Estimates, from a fitted model

Columns: ML-estimated enthalpy of formation [eV/atom]; ML-estimated atomic volume [Å³ per atom]
Zr₂U₃Pt₃Rh₂: -0.84, 19.63
ThTiO4: -3.74, 13.19
Sm₃YPaBr₃O₇: -3.49, 17.84
Nd₃PaO₇: -3.85, 15.27
ThCo₃: -0.20, 15.36
U₃Ni₆Hg: -0.28, 15.59
AcOF: -4.19, 17.50
U₁.₈Ti₁.₂O₆: -3.55, 12.56
Np₂S₅: -1.55, 20.9
C2/m UV₂O₆: -2.99, 12.07
ErPo: -1.29, 30.0
PuGe: -0.74, 23.1
UReO₅: -2.53, 13.97
I4₁/amd Np₀.₀₉₆₅Ti₀.₈₆₈₅P₀.₀₆₈O₁.₉₆₇: -3.26, 11.52
USO5: -2.40, 14.90
ThMn₂Cl₁₂: -1.49, 26.5
ZrTh₂: -0.12, 29.6
USi: -0.44, 20.2
PoI₂: -0.22, 41.4
TlCuPo₂Cl₇: -0.81, 27.9
Pu₃Si: -0.51, 22.4
Ti₀.₆Np₀.₄H₁.₅: -0.46, 10.05
C2/m UBi₂O₆: -2.23, 14.78
ThFe: -0.11, 21.6